Estimated by a model fitted to DFT

Within ML-estimated r2SCAN+rVV10, P-3m1 BaMg2Sb2(10-11) on Pnnm FeSe2(010) is found to have a work of separation of 0.6 J/m².

P213 RhSi(110) on F-43m CuI(110) was studied in ML-estimated r2SCAN+rVV10 (remark: this method failed a lab check: work of separation), where its work of separation equals 0.88 J/m².

a film of TiS2(0001) on 4H SiC(10-10) was studied in ML-estimated r2SCAN+rVV10, where its work of separation equals 1.1 J/m².

Pm-3m NbIr3(100) on I-4 ZnIn2Se4(100) was studied in ML-estimated r2SCAN+rVV10 (remark: this method failed a lab check: work of separation), where its work of separation equals 2.65 J/m².

Within ML-estimated r2SCAN+rVV10, a film of Ca(110) on Zn3P2(001) (remark: this method failed a lab check: work of separation) is found to have a work of separation of 1.91 J/m².

Within ML-estimated r2SCAN+rVV10, a film of Po(100) on Li(110) is found to have a work of separation of 1.48 J/m².

Within ML-estimated r2SCAN+rVV10, a film of InTe(111) on Ru(0001) is found to have a work of separation of 2.08 J/m².

a film of Zr9S2(001) on ZrSiS(001) was studied in ML-estimated r2SCAN+rVV10, where its work of separation equals 2.29 J/m².

Within ML-estimated r2SCAN+rVV10, a film of TiAl(101) on BaAu2P4(111) (remark: this method failed a lab check: work of separation) is found to have a work of separation of 2.2 J/m².

a film of Cu2CdGeSe4(001) on LaN(100) was studied in ML-estimated r2SCAN+rVV10, where its work of separation equals 0.91 J/m².

Within ML-estimated r2SCAN+rVV10, Fd-3m NdMg2(111) on P63/mmc SrIn2P2(0001) (remark: this method failed a lab check: work of separation) is found to have a work of separation of 2.11 J/m².

Within ML-estimated r2SCAN+rVV10, a film of NbIr3(111) on V2B3(111) is found to have a work of separation of 4.44 J/m².

Within ML-estimated r2SCAN+rVV10, a Pt3Sn(111) coating on LiYF4(112) (scheelite structure) (remark: this method failed a lab check: a work of adhesion's change between two substrates) is found to have a work of separation of 0.45 J/m².

Within ML-estimated r2SCAN+rVV10, Fm-3m PbS(100) on P-3m1 PtS2(0001) is found to have a work of separation of 0.38 J/m².

P63/mmc BaAgSb(11-20) on R-3m RbHoSe2(10-14) was studied in ML-estimated r2SCAN+rVV10, where its work of separation equals 0.64 J/m².

a film of PdHg(101) on SrAl4O7(100) was studied in ML-estimated r2SCAN+rVV10 (remark: this method failed a lab check: work of separation), where its work of separation equals 0.57 J/m².

a film of WC(11-20) on LaOCl(001) was studied in ML-estimated r2SCAN+rVV10 (remark: this method failed a lab check: work of separation), where its work of separation equals 0.59 J/m².

a film of NbP(103) on TmMg(100) was studied in ML-estimated r2SCAN+rVV10, where its work of separation equals 3.16 J/m².

a film of LaH2(111) on Co2MnSi(111) was studied in ML-estimated r2SCAN+rVV10, where its work of separation equals 3.3 J/m².

Within ML-estimated r2SCAN+rVV10, I4/mmm Pt2Si(101) on P42/mnm IrO2(100) is found to have a work of separation of 2.03 J/m².

Fm-3m Cu(100) on Pm-3m Ni3Ge(100) was studied in ML-estimated r2SCAN+rVV10, where its work of separation equals 5.14 J/m².

Within ML-estimated r2SCAN+rVV10, a film of Ba3SnO(110) on t-HfO2(001) (remark: this method failed a lab check: work of separation) is found to have a work of separation of 0.75 J/m².

a film of Au(110) on CsH(100) was studied in ML-estimated r2SCAN+rVV10 (remark: this method failed a lab check: work of separation), where its work of separation equals 1.09 J/m².

Within ML-estimated r2SCAN+rVV10, Pnma PtSi(011) on P63/mmc Hf2S(0001) is found to have a work of separation of 4.38 J/m².